Formula & Space group & System & Method & Remark & Result \\
\hline
Ce(001) coating on B-terminated Ta2B(001) & - & - & ML-r²SCAN+rVV10 & this method failed a lab check & W_sep 3.5 J/m² \\
1L-GaSe contacted by HfSiS & - & - & ML-r²SCAN+rVV10 with HSE06 band edges & this method failed a lab check & Ec − EF at the interface 1.4 eV \\
amorphous Hf66Sc34 oxide & - & - & ML-r²SCAN with HSE06's shift & a learned potential made the glass; this method failed a lab check & estimated Eg (Tauc) 5.4 eV \\
Rh(001) coating on LaGaO3(010) & - & - & ML-r²SCAN+rVV10 with HSE06 band edges & - & Ec − EF at the interface 3.0 eV \\
Li(110) coating on YF3(111) & - & - & ML-r²SCAN+rVV10 & this method failed a lab check & W_sep 0.8 J/m² \\
ZrHf2C2 & Immm & - & ML-DFT (r2SCAN) & - & bulk modulus B0 176 GPa \\
RuCuP & Pmn21 & neutral missing ruthenium atom (v_Ru), Ru-rich & ML-DFT (r2SCAN) & - & formation energy E_f 1.2 eV \\
InAs0.75Sb0.25–In0.25Al0.75As0.3125Sb0.6875 heterointerface, (001) orientation, at the in-plane lattice constant of ZnTe & - & - & ML-HSE06+SOC & this method failed a lab check & electron barrier from InAs0.75Sb0.25 into In0.25Al0.75As0.3125Sb0.6875 1.3 eV \\
Na2Ti7O6 & C2/m & paired Na-on-Ti and Ti-on-Na antisites, charge: 0 & ML-DFT (r2SCAN) & - & formation energy of a pair of neighbouring anti-site defects 2.5 eV \\
Sr2Ge2Bi & Cmmm & - & ML-r²SCAN+rVV10 & - & shear elastic modulus 23 GPa \\
Sr2Sc2Ti6Be3O20 & I41/acd & - & ML-DFT (r2SCAN) & - & bulk modulus B0 171 GPa \\
Ni2Al3Si & P-4m2 & (001)-oriented surface & ML-RPBE & - & CH3 adsorption energy using the revised PBE functional of Hammer, Hansen and Nørskov 0.4 eV \\
Sc(0001) coating on LiF(001) & - & - & ML-r²SCAN+rVV10 with HSE06 band edges & - & Ec − EF at the interface 4.2 eV \\
a-Se0.8Sb0.15Li0.05 & - & - & ML-r²SCAN+rVV10 & a learned potential made the glass & density 4.6 g/cm³ \\
In8Au3Ge12 & Amm2 & neutral missing indium atom (v_In), In-rich & ML-DFT (r2SCAN) & - & formation energy E_f 0.7 eV \\
CrNi2 & Fd-3m & (110) surface & ML-DFT (r2SCAN) & - & work function Φ 4.4 eV \\
SrZr3Si48Pd12Pt4 & Cmcm & - & ML-DFT (r2SCAN) & - & estimated band-gap energy 0.0 eV \\
Cr2As & Pbcn & arsenic vacancy diffusion, path: the easiest & ML-r²SCAN on a learned potential's paths & - & migration barrier 0.8 eV \\
MnTi8Te16 & P-3m1 & - & ML-r²SCAN+rVV10 & - & intraband plasma frequency 2.0 eV \\
Sc2GeO & R-3m & - & ML-DFT (r2SCAN) & - & estimated band-gap energy 0.0 eV \\
a-Bi0.55Al0.45Ox & - & - & ML-DFT (r2SCAN) & a learned potential made the glass & εs 18 \\
BiRhRuO6 & P21/c & (11-1)-oriented surface & ML-DFT (r2SCAN) & - & r2SCAN-calculated hydrogen adsorption energy ΔE_H -1.7 eV \\
MnPt2Au & I4/mmm & - & ML-PBEsol+SOC & - & room-temperature resistivity 14 μΩ·cm \\
CsAc3SeClO6 & P21/m & - & ML-r²SCANh & - & heat of formation -2.8 eV/atom \\